Estimates for ideal, clean interfaces

Task: estimate the estimated r2SCAN+rVV10 result for Rh₂S₃ (100) grown on BaO₂ (001).
Answer: work of separation 0.55 J/m^2

Q: What does estimated r2SCAN+rVV10 give for YB₆ (110) grown on CsH (100) (remark: this method failed a lab check: work of separation)?
A: The work of separation is 1.09 J/m^2.

Q: What does estimated r2SCAN+rVV10 give for the interface between Sn (100) and orthorhombic perovskite-type NaTaO₃ (001) (remark: this method failed a lab check: a work of adhesion's change between two substrates)?
A: The work of separation is 0.49 J/m^2.

Task: estimate the estimated r2SCAN+rVV10 result for Nb₃Te (111) grown on YH₂ (111).
Answer: work of separation 2.06 J/m^2

Q: What does estimated r2SCAN+rVV10 give for P63/mmc Er(10-10) on P-3m1 SrMg2Sb2(10-11) (remark: this method failed a lab check: work of separation)?
A: The work of separation is 1.31 J/m^2.

Task: estimate the estimated r2SCAN+rVV10 result for P4/mmm CuAu(001) on P4/nmm NdOBr(001) (remark: this method failed a lab check: work of separation).
Answer: work of separation 0.57 J/m^2

Q: What does estimated r2SCAN+rVV10 give for Fm-3m ErSb(100) on Fm-3m Co(100)?
A: The work of separation is 2.32 J/m^2.

Q: What does estimated r2SCAN+rVV10 give for Zr₂Se (110) grown on Pb₃O₄ (100) (remark: this method failed a lab check: work of separation)?
A: The work of separation is 4.33 J/m^2.

Q: What does estimated r2SCAN+rVV10 give for Fm-3m Pd(100) on Fm-3m Co2FeAl(110)?
A: The work of separation is 4.47 J/m^2.

Q: What does estimated r2SCAN+rVV10 give for P63/mmc Hf(0001) on Fd-3m LuIr2(100)?
A: The work of separation is 4.7 J/m^2.

Task: estimate the estimated r2SCAN+rVV10 result for P6/mmm YB2(10-11) on R3m MoS2(0001) (remark: this method failed a lab check: work of separation).
Answer: work of separation 0.94 J/m^2

Task: estimate the estimated r2SCAN+rVV10 result for R-3m Pt3Te4(0001) on P63/mmc Nb2AlC(0001).
Answer: work of separation 2.56 J/m^2

Task: estimate the estimated r2SCAN+rVV10 result for Ta₃AlC₂ (0001) grown on ThGe (100).
Answer: work of separation 3.24 J/m^2

Task: estimate the estimated r2SCAN+rVV10 result for Cu₂WS₄ (001) grown on Bi₂TeO₅ (100).
Answer: work of separation 0.27 J/m^2

Task: estimate the estimated r2SCAN+rVV10 result for R32 Ni3S2(10-11) on Fddd Ag2SeO4(011) (remark: this method failed a lab check: work of separation).
Answer: work of separation 0.97 J/m^2

Q: What does estimated r2SCAN+rVV10 give for NbRh₃ (100) grown on ZrTe (112̄0)?
A: The work of separation is 3.06 J/m^2.